Approximate values from a learned model for real and hypothetical materials

[ML-r2SCAN+rVV10] GeS₃ in #12: valence-band hole effective mass = 1.62 mₑ
[ML-r2SCAN+rVV10] MgV₂O₄(OH)₄ in #5: valence-band hole effective mass = 5.8 mₑ
[ML-r2SCAN+rVV10, averaged at 300 K] CaBeO₂ in #8: average hole effective mass = 1.77 mₑ
[ML-r2SCAN+rVV10] La3Fe8Au3S16 in Imm2: valence-band hole effective mass = 6.3 mₑ
[ML-r2SCAN+U] YTiCrO₅ in #14: valence-band hole effective mass = 7.8 mₑ
[ML-r2SCAN] TeP₃O₉ in #14: valence-band hole effective mass = 10.3 mₑ
[ML-r2SCAN+U+rVV10] K₂WSBr₅ in #107: valence-band hole effective mass = 2.85 mₑ
[ML-r2SCAN] Li₃Rh(CO₂)₆ in #166: valence-band hole effective mass = 5.2 mₑ
[ML-r2SCAN+rVV10] C₈H₆Br₃NO in #7: valence-band hole effective mass = 6.2 mₑ
[ML-r2SCAN+rVV10] ordered MgI₁.₅Br₀.₅ in #12: valence-band hole effective mass = 1.35 mₑ
[ML-r2SCAN] Li₆ZrGeO₇ in #113: valence-band hole effective mass = 4.0 mₑ
[ML-r2SCAN] Ca₃PbCl₄F₄ in #99: valence-band hole effective mass = 2.10 mₑ
[ML-HSE06 with spin-orbit coupling where it matters, averaged at 300 K] MgZn3Te4 in C2/m, carriers: both: direction-averaged hole mass from HSE06 = 0.53 mₑ
[ML-r2SCAN+U] Sr₃FeNbO₇ in #107: valence-band hole effective mass = 0.94 mₑ
[ML-r2SCAN+rVV10] S₉H₃BBr₄F₂N₂ in #2: valence-band hole effective mass = 4.8 mₑ
[ML-r2SCAN] Bi₂TeO₅ in #14: valence-band hole effective mass = 2.64 mₑ
[ML-r2SCAN] Hf₃MgB₆Pd₂O₁₈ in #52: valence-band hole effective mass = 9.2 mₑ
[ML-r2SCAN] CaRh2P2 in P3221: valence-band hole effective mass = 0.89 mₑ
[ML-r2SCAN+rVV10] Ba₂InPS₅ in #36: valence-band hole effective mass = 1.14 mₑ
[ML-r2SCAN] P2O3(SeO4)2 in C2/c: valence-band hole effective mass = 5.6 mₑ
[ML-HSE06 with spin-orbit coupling where it matters, averaged at 300 K, over all directions] Sb₂CdSiSe₄ in #31: direction-averaged hole mass from HSE06 = 0.47 mₑ
[ML-r2SCAN] KMgAlH₆ in #74: valence-band hole effective mass = 1.12 mₑ
[ML-r2SCAN] PrAcAl₂O₆ in #155: valence-band hole effective mass = 1.86 mₑ
[ML-r2SCAN+rVV10] C₅H₃NOTe in #14: valence-band hole effective mass = 2.43 mₑ